Surrogate-model predictions for possibly hypothetical materials.

## Zr2PtAl2 (space group P4/mbm)
ML-DFT-r2SCAN results
shear modulus μ: 86 GPa

## SmSc5ZnRh7 (space group P3m1)
ML-DFT-r2SCAN results
shear modulus μ: 49 GPa

## MgH4C4O6 (space group Cmcm)
ML-DFT-r2SCAN results
shear modulus μ: 20.4 GPa

## Y6Al2CO (space group Fm-3m)
ML-DFT-r2SCAN results
shear modulus μ: 68 GPa

## ErWB4 (space group P6/mmm)
ML-DFT-r2SCAN results
shear modulus μ: 215 GPa

## ScNb3N4 (space group Pm-3m)
ML-DFT-r2SCAN results
shear modulus μ: 153 GPa

## Sr2PtInZnAs3 (space group P-3m1)
ML-r²SCAN+rVV10 results
shear modulus μ: 32.5 GPa

## Y2Ir2Al (space group C2/c)
ML-DFT-r2SCAN results
shear modulus μ: 41.6 GPa